Estimates, from a fitted model

# ML-estimated Debye temperature [kelvin]; ML-estimated average atomic volume [Å³ per atom]; ML-estimated shear modulus [GPa]; ML-estimated bulk modulus B [GPa]
Cs2Sb2Pd = 120 39.1 7.8 16.7
Mn2.1Fe0.05Ir5Si2 = 290 13.71 100 247
Nb2SiC = 510 13.62 116 214
TmGePb = 200 23.8 32.1 67
TiRu2 = 370 14.60 77 247